Learned estimates of DFT results

Ni4Rh5Zn (P4/mmm) by ML-r2SCAN meta-GGA → estimated band gap 0.00 eV
Gd3GaO6(110) [Cmc2_1] deposited on La2Hf2O7(110) [Fd-3m] by ML-r2SCAN+rVV10 with HSE06 band edges (remark: 4f levels left out) → valence offset (film less substrate) 0.30 eV
MgWO4(010) [P2/c] deposited on SrCaGe(001) [Pnma] by ML-r2SCAN+rVV10 with HSE06 band edges → valence offset (film less substrate) -4.40 eV
Sr3GeAs4 (No. 62) by ML-r2SCAN+rVV10 → estimated band gap 0.86 eV
Sm3Ag3GeS7 (P-3m1), Ti on Ag's site, in the growth that favours it most by ML-r2SCAN+rVV10 with HSE06 band edges (remark: further charges may be stable) → formation energy with Fermi level in mid gap 1.84 eV
junction between GaAs and Al0.625Ga0.375As0.875Sb0.125 on a (001) GaAs substrate by ML-HSE06 + SOC (remark: this method failed a lab check) → hole barrier from the first layer into the second 0.10 eV
TaIr3Ga2 (P4/mmm) by ML-r2SCAN meta-GGA → phonon-limited resistivity at 300 K 11.7 μΩ cm
BaCa2I6 (No. 162) by ML-r2SCAN+rVV10 → estimated band gap 4.34 eV
Pd3P on Si(001) by ML-r2SCAN with HSE06 band edges (remark: this method failed a lab check) → electron barrier 0.57 eV
junction between Zn0.9375Cd0.0625S0.375Se0.625 and In0.75Ga0.25As0.625P0.375 on a (001) InP substrate by ML-HSE06 + SOC (remark: this method failed a lab check) → hole barrier from the first layer into the second -0.67 eV
Y12Co6Ge (No. 204) by ML-r2SCAN meta-GGA → formation energy -0.17 eV/atom
amorphous Ge35As9S8Se40Te8 by an ML model of a learned potential → density 4.36 g/cm³
In4Hf2C5 (No. 12) by ML-r2SCAN meta-GGA → shear modulus 65 GPa
amorphous Nb60Hf20Ni11Al9 by ML-r2SCAN meta-GGA (remark: a learned potential made the glass) → formation energy 0.01 eV/atom
AgCrHfSe4 (No. 74) by ML-r2SCAN meta-GGA → hole mass 0.55 m_e
junction between InP0.5As0.5 and GaAs on a (001) GaAs substrate by ML-HSE06 + SOC (remark: this method failed a lab check) → electron barrier from the first layer into the second 0.36 eV